Estimates, from a fitted model

Columns: ML-estimated θ_D [K]; ML-estimated melting temperature T_m [K]; ML-estimated bulk modulus B [GPa]; ML-estimated thermal conductivity [W/m·K]
AlTaB is 509 2400 210 36
DyP2AgCd is 267 1400 72 1.9
samarium cobalt silicide (SmCo2Si2) is 452 2000 130 33
P4/nmm GaSCl is 217 830 21 2.4
Cr-Y compound CrY2 is 239 1300 53 2.9
VCdFe2 is 350 1400 140 14
R-3m Sb3Sr is 182 1000 34 4.0
PrNi2P2 is 412 1900 120 19
Ta-Zr compound Ta0.96Zr0.04 is 261 3100 200 39
Co-Mo-In compound Co6Mo6In is 381 1600 250 12
Mo-W compound Mo0.25W0.75 (P-4) is 388 3100 300 110
CeP2Pt2 is 260 1700 130 7.8
Cs2EuF5 is 184 1100 26 1.5
NiGeH6 is 357 380 22 6.4
VInNi2 is 259 1500 160 11
KTmMo2O8 is 297 1400 57 2.7